# Predictions of a model fitted to DFT for known or invented materials

We ran ML-r²SCAN+rVV10 with HSE06 band edges on Pnma Ni2Ge(001) on P63mc GaN(10-10) (remark: this method failed a lab check) and found that its electron barrier is 1.32 eV.
We ran ML-r²SCAN+rVV10 with HSE06 band edges on Fm-3m NdSe(100) on R-3 Y6WO12(01-12) (remark: this method failed a lab check; 4f levels left out) and found that its electron barrier is 0.31 eV.